# Estimates from a network trained on simulations for known or invented materials

Formula & Symmetry & Theory & Remark & Result \\
\hline
BeIn3O3F11 & Cm & ML-r2SCAN & without LO-TO splitting & ω$_{max}$(Γ) 1791 cm-1 \\
MgZn8As2Se6 & Imm2 & ML-HSE06 & - & predicted VBM–CBM gap 1.80 eV \\
Ru alloyed with S (T = 600 K) & - & ML-r2SCAN & - & ΔG$_{seg}$ at grain boundaries -1.67 eV \\
amorphous Hf0.8In0.2O1.9 on 4H-SiC & - & ML-r2SCAN with hybrid band edges & a learned potential made the glass; this method failed a lab check & conduction band offset (insulator relative to the semiconductor) -0.03 eV \\